All values below are estimates from a machine-learned model of what the named method would give, not calculations or measurements. Some random noise has been added.

In the case of an interface between ZrGe and Ge (110) containing a substitutional In atom (remark: an idealized interface), the interface segregation energy (referenced to the dopant inside the semiconductor, negative if the best interface site attracts it) from ML-estimated DFT (r2SCAN) is -0.64 eV.
ML-estimated DFT (r2SCAN) puts the interfacial dopant segregation energy for the Bi-on-Si substitution at the junction of ZrGe2 and SiGe (110) (remark: an idealized interface) at about -1.36 eV.
Applied to substitutional S on the Si site sitting between the YTe film and the Si (111) surface (remark: an idealized interface), ML-estimated DFT (r2SCAN) gives the interfacial segregation energy (energy at the preferred interface site, taking the semiconductor interior as zero) as -2.5 eV.
The segregation energy (minimum dopant energy over interface sites minus its energy within the semiconductor) that ML-estimated DFT (r2SCAN) assigns to Na at an interstitial site where Ga meets SiGe (110) (remark: an idealized interface) is -2.0 eV.
Property: segregation energy per dopant atom; system: a substitutional N atom in the interfacial region of a-Ga0.7La0.3O1.5/Si (100) (remark: an idealized interface; a learned potential made the glass); ML-estimated DFT (r2SCAN) value: -1.5 eV.
ML-estimated DFT (r2SCAN) minimum segregation energy (interface minus semiconductor interior, at the most favourable site) for an extra O atom between lattice sites at the a-ErLaO3/Si (100) interface (remark: an idealized interface; a learned potential made the glass): about -1.4 eV.
What does ML-estimated DFT (r2SCAN) give for the minimum segregation energy (interface minus semiconductor interior, at the most favourable site) of Y (hcp) on Si (111) with an interstitial Sc atom at the interface (remark: an idealized interface)? -0.7 eV.
Entry for the Cu_i defect at the interface that SiGe (100) forms with Pd (remark: an idealized interface): ML-estimated DFT (r2SCAN) interfacial segregation energy = about -1.7 eV.
